Machine-learning estimates, not calculations

Q: What does ML-estimated r²SCAN+rVV10 give for R-3m HgIn(01-12) on I4/mmm TiAl3(101)?
A: The work of separation is 2.07 J m⁻².

Task: estimate the ML-estimated r²SCAN+rVV10 result for KHoS2(0001) deposited on MgBr2(0001).
Answer: work of separation 0.19 J m⁻²

Q: What does ML-estimated r²SCAN+rVV10 give for TiRu(110) deposited on CuAlS2(101) (remark: this method failed a lab check: work of separation)?
A: The work of separation is 2.16 J m⁻².

Q: What does ML-estimated r²SCAN+rVV10 give for PdGa(111) deposited on Ir4Si5(001)?
A: The work of separation is 3.35 J m⁻².

Task: estimate the ML-estimated r²SCAN+rVV10 result for ThO2(110) deposited on CaF2(110).
Answer: work of separation 1.97 J m⁻²

Q: What does ML-estimated r²SCAN+rVV10 give for MoC(11-20) deposited on ThN(100)?
A: The work of separation is 2.68 J m⁻².

Q: What does ML-estimated r²SCAN+rVV10 give for YPt2(110) deposited on CoSi2(110)?
A: The work of separation is 3.49 J m⁻².

Task: estimate the ML-estimated r²SCAN+rVV10 result for monoclinic MoO2(10-1) deposited on RuB2(110).
Answer: work of separation 2.03 J m⁻²

Q: What does ML-estimated r²SCAN+rVV10 give for Al(110) deposited on LaBr3(10-10) (remark: this method failed a lab check: work of separation)?
A: The work of separation is 0.29 J m⁻².

Q: What does ML-estimated r²SCAN+rVV10 give for cubic CdS(110) deposited on Cu3TaSe4(110)?
A: The work of separation is 0.74 J m⁻².

Task: estimate the ML-estimated r²SCAN+rVV10 result for Fe(100) deposited on TiO(201).
Answer: work of separation 3.38 J m⁻²

Task: estimate the ML-estimated r²SCAN+rVV10 result for Ta3S2(010) deposited on tetragonal YSi2(001).
Answer: work of separation 0.45 J m⁻²